{"compound": "amorphous Mo74Ti22Al4 (at.%)", "method": "ML-r2SCAN", "remark": "a learned potential made the glass", "E_form [eV/atom]": 0.19}
{"compound": "cubic AlLu2Ru", "space_group": "No. 225", "method": "ML-r2SCAN", "ΔE_f [eV/atom]": -0.48}
{"compound": "hexagonal Na2O9Si3Ti", "space_group": "No. 176", "method": "ML-r2SCAN", "remark": "without LO-TO splitting", "top zone-centre optical mode [1/cm]": 1151}
{"compound": "IrPt on amorphous ZrO2", "method": "ML-r2SCAN", "remark": "a learned potential made the glass; this method failed a lab check", "WF_eff [eV]": 5.02}
{"compound": "trigonal Ge5O12Ti", "space_group": "No. 162", "method": "ML-r2SCAN", "shear modulus [GPa]": 154}
{"compound": "amorphous As64Mg36 oxide", "method": "ML-r2SCAN", "remark": "a learned potential made the glass", "predicted band gap including tail states [eV]": 3.35}
{"compound": "orthorhombic BiCoO3", "space_group": "No. 62", "system": "temp. 300 K", "method": "ML-r²SCAN+U", "k_L (no isotope scattering) [W/m·K]": 2.61}
{"compound": "orthorhombic Au5Ni4Pd12Y8Zn15", "space_group": "No. 69", "system": "Y_Zn + Zn_Y antisite pair, charge: 0", "method": "ML-r2SCAN", "antisite pair formation energy (nearby sites) [eV]": 1.32}
{"compound": "tetragonal Ba3Fe4MgO11", "space_group": "No. 81", "system": "temp. 300 K", "method": "ML-r²SCAN+U", "k_L (no isotope scattering) [W/m·K]": 1.97}
{"compound": "Cr(110)/spinel-type MgGa2O4(001)", "method": "ML-r²SCAN+rVV10 with HSE06 band edges", "Schottky barrier Φ_n [eV]": 1.02}
{"compound": "CuCdTiO4", "space_group": "P21/c", "method": "ML-HSE06", "ΔE_f [eV/atom]": -1.88}
{"compound": "orthorhombic O4VY", "space_group": "No. 63", "system": "zirconium incorporated on the vanadium sublattice (Zr_V)", "method": "ML-r²SCAN with HSE06 band edges", "remark": "further charges may be stable", "ε(0/-) − E_v [eV]": 1.65}
{"compound": "amorphous (TiO2)0.491(HfO2)0.339(Al2O3)0.17", "method": "ML-r²SCAN+rVV10", "remark": "a learned potential made the glass", "ρ [g cm⁻³]": 5.59}
{"compound": "monoclinic GeNaO3Rb", "space_group": "No. 11", "method": "ML-r2SCAN", "m_e* [m_e]": 0.44}
{"compound": "interface of Al0.375In0.625As with Zn0.25Cd0.1875Mg0.5625S0.375Se0.625, (001) orientation, at the in-plane lattice constant of Zn0.625Cd0.375Se", "method": "ML-HSE06 + SOC", "remark": "this method failed a lab check", "conduction band lineup (second layer measured from the first layer) [eV]": 0.26}
{"compound": "kesterite Cu2GeTe4Zn", "system": "Cu_i migration, path: the easiest", "method": "ML-r²SCAN+rVV10 on a learned potential's paths", "diffusion barrier [eV]": 0.19}
{"compound": "AgCuS(110) deposited on GaP(100)", "method": "ML-r²SCAN+rVV10", "remark": "this method failed a lab check", "work of separation [J/m²]": 1.23}
{"compound": "La(001)/orthorhombic perovskite-type LaGaO3(120)", "method": "ML-r²SCAN+rVV10", "remark": "this method failed a lab check", "work of separation [J/m²]": 2.33}
{"compound": "tetragonal ClInO3Sr2", "space_group": "No. 113", "method": "ML-r²SCAN+rVV10", "ΔE_f [eV/atom]": -2.65}
{"compound": "Mg3MnRh3", "space_group": "R-3m", "system": "(0001) surface", "method": "ML-r2SCAN", "workfunction [eV]": 3.57}
{"compound": "amorphous (TiO2)0.953(Na2O)0.047", "method": "ML-r²SCAN with HSE06's shift", "remark": "a learned potential made the glass; this method failed a lab check", "predicted optical band gap E_g from the Tauc plot [eV]": 4.03}
{"compound": "rhombohedral Ir4Si3TiY2", "space_group": "No. 160", "method": "ML-PBEsol", "electron-phonon resistivity at 300 K [uOhm cm]": 79}
{"compound": "amorphous Ga21Si6Se73 (at.%)", "method": "an ML model of a learned potential", "ρ [g cm⁻³]": 4.18}
{"compound": "LiY15Sb2Te4Se8", "space_group": "P3m1", "method": "ML-r2SCAN", "predicted band-gap energy [eV]": 0.00}